Estimates, from a fitted model

Columns: ML-estimated band gap [electronvolts]; ML-estimated formation enthalpy per atom [eV per atom]; ML-estimated thermal conductivity k [W/(m K)]
La0.4C3.6SeBr4, 2.50, -0.15, 1.16
GaB0.16O1.84H, 4.82, -1.77, 2.55
bismuth nitride (Bi0.2N1.8), 3.18, 0.72, 1.91
rubidium iridium oxide (Rb4IrO4), 1.07, -1.39, 1.16
Cs2Ge3NiSe8, 1.60, -0.67, 0.62
lithium rubidium tungsten fluoride (Li0.9Rb0.1WF6), 2.06, -2.82, 1.65
zinc silver tin sulfide (Zn6Ag4Sn3S14), 2.04, -0.64, 1.21
Zn0.01Mn0.99Se, 3.24, -0.83, 4.75
Ca2InO6Sb, 4.03, -2.53, 3.83
Cs2Ba3(V2O7)2, 3.10, -2.77, 1.33
Cs2Se (cesium selenide), 3.26, -1.32, 0.78
vanadium tin sulfide (V3SnS6), 0.35, -0.97, 1.86
Rb0.95Cu0.05ScS2, 2.70, -1.98, 1.90
Ge2N2Ni, 1.02, -0.11, 15.7
As4Cu3F4H8N2O12 (P21/c), 2.98, -1.11, 1.40
Cs2AgBi0.46Sb0.54Br6, 2.14, -1.24, 0.333
La2MgCdHg5Te10, 0.85, -0.71, 0.410
La3Ag0.02Cu0.98SiS7 (P63), 2.62, -1.87, 1.00
HoAgOSe, 2.18, -2.12, 1.56
potassium copper hafnium oxide (K2Cu2HfO4), 2.80, -2.02, 1.75
Ga4Pd11(NCl4)4, 2.09, -0.66, 1.92
silver strontium tin oxide (Ag2SrSnO4), 2.21, -1.57, 2.23
sodium niobium cobalt oxide (NaNb11Co5O33), 2.35, -2.56, 2.12
lead mercury sulfide (Pb0.3Hg0.7S), 1.74, -0.30, 0.494
MgGeO2, 3.38, -2.19, 5.8
CoSi2.95Ge0.05P3, 1.43, -0.39, 10.3
HgS0.99Se0.01, 1.60, -0.27, 0.91
ClO4Sb3, 3.12, -1.41, 1.60
barium lanthanum copper selenide (BaLa3CuSe7) (P63), 1.82, -1.93, 0.74
K2SCl6 (Fm-3m), 2.51, -1.14, 0.98
SmBiSSeO, 0.58, -1.81, 1.23
In1.02Ge0.94S2.637O0.293Se0.1, 2.44, -0.69, 1.32